Estimates for ideal, clean interfaces

film of hexagonal beryllium(0001) on cubic Ca3SnO(110)
functional: ML-r2SCAN+rVV10
remark: this method failed a lab check: work of separation
work of separation: 1.25 J/m^2

film of orthorhombic platinum monogermanide (101) on hexagonal vanadium phosphide (10-10)
functional: ML-r2SCAN+rVV10
work of separation: 2.09 J/m^2

film of cubic tetrairon nitride (100) on rhombohedral bismuth telluride (0001)
functional: ML-r2SCAN+rVV10
remark: this method failed a lab check: work of separation
work of separation: 2.07 J/m^2

film of tetragonal CoPt(001) on tetragonal Cu2CdSiTe4(001)
functional: ML-r2SCAN+rVV10
remark: this method failed a lab check: work of separation
work of separation: 2.41 J/m^2

film of C15 ZrW2(110) on tetragonal tantalum arsenide (103)
functional: ML-r2SCAN+rVV10
work of separation: 3.64 J/m^2

film of orthorhombic Ag3Sn(100) on orthorhombic SrCaGe(100)
functional: ML-r2SCAN+rVV10
remark: this method failed a lab check: work of separation
work of separation: 1.11 J/m^2

film of tetragonal zinc germanium phosphide (100) on tetragonal strontium molybdate (001)
functional: ML-r2SCAN+rVV10
work of separation: 0.47 J/m^2

film of hexagonal Zr5Ge3(10-10) on orthorhombic CaAg(001)
functional: ML-r2SCAN+rVV10
work of separation: 1.87 J/m^2

film of rhombohedral PdCoO2(0001) on hexagonal magnesium(10-10)
functional: ML-r2SCAN+rVV10
work of separation: 4.67 J/m^2

film of orthorhombic hafnium monosilicide (001) on orthorhombic ZrPtGe(001)
functional: ML-r2SCAN+rVV10
work of separation: 3.35 J/m^2

aluminium diboride-type yttrium diboride (10−11) with a zirconium(0001) overlayer
functional: ML-r2SCAN+rVV10
remark: this method has passed no lab check, and failed one on pairs that react
work of separation: 3.16 J/m^2

film of rhombohedral sodium yttrium sulfide (10-14) on cubic aluminum phosphide (110)
functional: ML-r2SCAN+rVV10
work of separation: 0.79 J/m^2

film of hcp lutetium(0001) on orthorhombic iridium monosilicide (101)
functional: ML-r2SCAN+rVV10
work of separation: 4.09 J/m^2

film of hexagonal hafnium(0001) on monoclinic gallium(III) sulfide (010)
functional: ML-r2SCAN+rVV10
remark: this method failed a lab check: work of separation
work of separation: 2.47 J/m^2

Pm-3m HfRu(110) on I4/m Zr5Te4(110)
functional: ML-r2SCAN+rVV10
work of separation: 1.99 J/m^2

Cmcm TiSi2(001) on R-3m Pt2Te3(0001)
functional: ML-r2SCAN+rVV10
work of separation: 0.89 J/m^2

film of cubic potassium bromide (110) on hexagonal beryllium oxide (11-20)
functional: ML-r2SCAN+rVV10
work of separation: 0.35 J/m^2

film of tetragonal Sr4As2O(001) on monoclinic zinc tungstate (010)
functional: ML-r2SCAN+rVV10
work of separation: 1.26 J/m^2

film of orthorhombic nickel germanide (101) on orthorhombic Cs2Se3(110)
functional: ML-r2SCAN+rVV10
remark: this method failed a lab check: work of separation
work of separation: 0.91 J/m^2

film of cubic LaMg(100) on fcc copper(110)
functional: ML-r2SCAN+rVV10
work of separation: 2.55 J/m^2

film of hexagonal niobium gallium carbide (0001) on cubic silicon(110)
functional: ML-r2SCAN+rVV10
remark: this method failed a lab check: work of separation
work of separation: 4.23 J/m^2

P63/mmc RhTe(10-11) on P63/mmc NiSb(0001)
functional: ML-r2SCAN+rVV10
work of separation: 2.65 J/m^2

Cmcm YSi(001) on Pm-3m Cu3Au(100)
functional: ML-r2SCAN+rVV10
work of separation: 2.68 J/m^2

film of tetragonal germanium dioxide (100) on orthorhombic K2PtS2(001)
functional: ML-r2SCAN+rVV10
work of separation: 0.49 J/m^2

wurtzite-type aluminum nitride (10−10) with a Pt3Sn(111) overlayer
functional: ML-r2SCAN+rVV10
remark: this method failed its lab check
work of separation: 2.47 J/m^2

R-3m MoB2(10-14) on P21/c Ba2TiO4(001)
functional: ML-r2SCAN+rVV10
remark: this method failed a lab check: work of separation
work of separation: 1.41 J/m^2

film of orthorhombic hafnium disilicide (010) on cubic trivanadium silicide (100)
functional: ML-r2SCAN+rVV10
work of separation: 3.78 J/m^2

film of orthorhombic zinc orthostannate (100) [spinel (110)] on orthorhombic lanthanum yttrium oxide (001)
functional: ML-r2SCAN+rVV10
work of separation: 2.12 J/m^2

film of MoSi2-type TaNi2(110) on cubic barium sulfide (100)
functional: ML-r2SCAN+rVV10
remark: this method failed a lab check: work of separation
work of separation: 1.09 J/m^2

film of tetragonal titanium aluminide (101) on tetragonal titanium diantimonide (110)
functional: ML-r2SCAN+rVV10
work of separation: 2.69 J/m^2

film of cubic strontium fluoride (110) on orthorhombic strontium pyrotantalate (010)
functional: ML-r2SCAN+rVV10
work of separation: 1.42 J/m^2

P21 HfZrO4(001) [ferroelectric hafnia (100)] on Fddd SrN6(011)
functional: ML-r2SCAN+rVV10
work of separation: 0.72 J/m^2